Surrogate-model predictions

According to estimated r2SCAN+rVV10, cubic LuRh2 (100) on a tetragonal FeNi (100) substrate has a work of separation W_sep of 3.99 J/m².
At the estimated r2SCAN+rVV10 level, α-Ga (001) on a cubic YSb (100) substrate shows a work of separation W_sep of 0.96 J/m².
At the estimated r2SCAN+rVV10 level, P-3m1 Zr5Te6(11-20) on Fd-3m MgCu2(110) shows a work of separation W_sep of 1.96 J/m².
At the estimated r2SCAN+rVV10 level, tetragonal Bi2OS2 (001) on a NaCl-type KI (100) substrate shows a work of separation W_sep of 0.25 J/m².
According to estimated r2SCAN+rVV10, I4/mmm Ba4Sb2O(001) on R-3m Sb2Te2Se(0001) has a work of separation W_sep of 0.43 J/m².
According to estimated r2SCAN+rVV10, SiC (100) (F-43m) on an orthorhombic YCuS2 (100) substrate has a work of separation W_sep of 2.24 J/m².
At the estimated r2SCAN+rVV10 level, tetragonal TaRu (101) on a rhombohedral Sr2NBr (10-11) substrate (remark: this method failed a lab check: work of separation) shows a work of separation W_sep of 0.93 J/m².
At the estimated r2SCAN+rVV10 level, Pm-3n Cr3Si(110) on P4/nmm NaMgAs(001) (remark: this method failed a lab check: work of separation) shows a work of separation W_sep of 1.27 J/m².
At the estimated r2SCAN+rVV10 level, orthorhombic SiS2 (010) on a cubic Si (110) substrate shows a work of separation W_sep of 0.21 J/m².
According to estimated r2SCAN+rVV10, hexagonal CaIn2P2 (10-10) on a cubic CdS (110) substrate has a work of separation W_sep of 0.77 J/m².
At the estimated r2SCAN+rVV10 level, Fe2P-type Pd2Si (0001) on a t-ZrO2 (101) substrate (remark: this method failed a lab check: work of separation) shows a work of separation W_sep of 1.23 J/m².
According to estimated r2SCAN+rVV10, monoclinic Pt5Se4 (001) on a cubic MgSe (100) substrate (remark: this method failed a lab check: work of separation) has a work of separation W_sep of 0.66 J/m².
At the estimated r2SCAN+rVV10 level, cubic Ba3SnO (110) on a cubic TbHg (100) substrate shows a work of separation W_sep of 1.2 J/m².
At the estimated r2SCAN+rVV10 level, Os (0001) on a TiSi-terminated Ti5Si3 (10−11) substrate (remark: this method has passed no lab check, and failed one on pairs that react) shows a work of separation W_sep of 4.23 J/m².
At the estimated r2SCAN+rVV10 level, hexagonal Co (10-10) on a cubic MgSe (100) substrate (remark: this method failed a lab check: work of separation) shows a work of separation W_sep of 1.54 J/m².
According to estimated r2SCAN+rVV10, monoclinic Nb2O5 (100) on a rhombohedral ZnSnF6 (01-12) substrate has a work of separation W_sep of 0.67 J/m².